Machine-learning estimates, not calculations

Within surrogate HSE06, the 1NN complex of a single Cl atom replacing C with substitutional Pd on the C site in 4H-SiC (remark: shallow levels aren't counted) is found to have a thermodynamic charge transition level (+3/+2) from the valence band of 1.01 eV. The Ag_Hf-I_O pair in monoclinic HfO2 [P21/c] was studied in surrogate HSE06 (remark: shallow levels aren't counted), where its energy of the 0/-2 transition above the valence band top equals 2.18 eV. Within ML-estimated HSE06, Ag on the Si sublattice next to C substituting for Si in diamond cubic Si [Fd-3m] (remark: shallow levels aren't counted) is found to have a location of ε(+1/0) above the valence band edge of 0.11 eV. Ga on C's site next to interstitial C in C [Fd-3m] was studied in ML-predicted HSE06 (remark: shallow levels aren't counted), where its transition level for 0/-1 relative to the VBM equals 2.41 eV. Within surrogate HSE06, the Lu_Al-Lu_Al complex in wurtzite AlN (remark: shallow levels aren't counted) is found to have a thermodynamic +1/0 level above the valence band of 0.14 eV. The Hf_Ga-H_i pair in zinc-blende GaAs was studied in estimated HSE06 (remark: shallow levels aren't counted), where its transition level above valence band (+2/0) equals 0.38 eV. Within ML-estimated HSE06, S on the O site next to a H atom at an interstitial site in orthorhombic Si2N2O (remark: shallow levels aren't counted) is found to have a ε(+1/-1) referenced to the valence band edge of 3.79 eV. Within surrogate HSE06, the nearest-neighbour pair of a single Mn atom replacing Al and substitutional Ta on the Al site in θ-Al2O3 (remark: shallow levels aren't counted) is found to have a transition level above valence band (+2/+1) of 2.04 eV. N occupying one O site as a nearest neighbour of the Ta-on-Ga substitution in β-Ga2O3 was studied in ML-HSE06 (remark: shallow levels aren't counted), where its ε(+4/+3) above the valence band maximum equals 0.33 eV. Within ML-predicted HSE06, In on Mo's site next to Se on S's site in 2H-MoS2 (remark: shallow levels aren't counted) is found to have a -1/-2 ionization level above the VBM of 0.5 eV. Within ML-HSE06, Mg on Si's site next to Te on O's site in α-quartz SiO2 [P3221] (remark: shallow levels aren't counted) is found to have a thermodynamic +3/+2 level above the valence band of 1.21 eV. Hf on La's site next to Li on La's site in hexagonal La2O3 was studied in ML-estimated HSE06 (remark: shallow levels aren't counted), where its transition level above valence band (+2/+1) equals 0.4 eV. Within ML-estimated HSE06, a Cl atom at an interstitial site paired with a Cu_i interstitial in wurtzite GaN (remark: shallow levels aren't counted) is found to have a transition level above valence band (+2/+1) of 1.83 eV. Within ML-predicted HSE06, an extra, interstitial H atom beside substitutional I on the O sublattice in crystalline InGaZnO4, with Ga and Zn ordered in rows (remark: shallow levels aren't counted) is found to have a thermodynamic +3/+2 level above the valence band of 0.01 eV. Within ML-HSE06, C on N's site next to Ga on B's site in h-BN (remark: shallow levels aren't counted) is found to have a transition level above valence band (+1/0) of 0.55 eV. Within ML-predicted HSE06, Li substituting for Hf with the V_Zr defect as its nearest neighbour in Hf0.5Zr0.5O2 in hafnia's polar orthorhombic form, with Hf and Zr in alternate (001) planes (remark: shallow levels aren't counted) is found to have a -2/-3 level, VBM-referenced of 1.92 eV. The O_Si substitutional defect paired with one Cd atom in place of a host Hf atom at nearest-neighbour distance in hafnon, HfSiO4 was studied in ML-estimated HSE06 (remark: shallow levels aren't counted), where its thermodynamic charge transition level (0/-1) from the valence band equals 2.06 eV.